Task: estimate the ML-HSE06+SOC result for the junction between In0.375Al0.1875Ga0.4375As and AlSb on a (001) GaAs substrate (remark: this method failed a lab check).
Answer: conduction-band offset (second layer minus the first layer) 0.12 eV